Machine-learning estimates, not calculations

When a nearest-neighbor pair of Na in place of one Ga atom and C on the O site in monoclinic Ga2O3 is calculated with surrogate HSE06 (remark: shallow levels aren't counted), the thermodynamic charge transition level (-1/-2) from the valence band is 3.82 eV. We ran ML-HSE06 on the +1 state of Mn on Ga moving with a neighbouring V_Ga in zinc-blende GaP and found that its migration barrier is 2.42 eV. When In in place of one La atom next to Na substituting for Al in rhombohedral LaAlO3 is calculated with ML-estimated HSE06 (remark: shallow levels aren't counted), the transition level for 0/-1 relative to the VBM is 1.07 eV. We ran ML-estimated HSE06 on a complex of P substituting for Ge and a Be atom at an interstitial site in Ge-I and found that its binding energy at E_F = mid-gap is 0.44 eV. When one H atom in an interstitial position in the first coordination shell of the Lu-on-Si substitution in beta-Si3N4 is calculated with ML-predicted HSE06, the binding energy when E_F lies at the conduction band's bottom is -0.15 eV. We ran ML-HSE06 on As on Si's site next to interstitial Co in diamond cubic Si in Fd-3m (remark: shallow levels aren't counted) and found that its +1/0 charge-state transition energy above the VBM is 0.85 eV. When Sn on interstitial sites [0] in GaN (wurtzite) is calculated with ML-predicted r2SCAN, the activation energy for migration is 1.23 eV. When Cd on W's site next to Si on W's site in 2H-WSe2 is calculated with estimated HSE06, the binding energy for all-neutral constituents is 0.61 eV.